These calculated values have been blurred a little, so none is exact

monoclinic HfO2, nearest-neighbor pair of a Ti atom occupying a Hf site and substitutional Mg on the Hf sublattice by approximate HSE06 => -2/-3 charge-state transition energy above the VBM 4.72 eV
wurtzite GaN, C at a site normally held by Ga directly beside C substituting for Ga by approximate HSE06 => position of the 0/-1 level above the VBM 2.47 eV
BN in F-43m, O on N's site next to O on N's site by approximate HSE06 => binding energy in the neutral charge state 1.53 eV
4H-SiC in P63mc, complex of S substituting for C and the Be-on-Si substitution at nearest-neighbour separation by approximate HSE06 => binding energy for Be_Si(-2) + S_C(+2) → Be_Si–S_C(0) 3.29 eV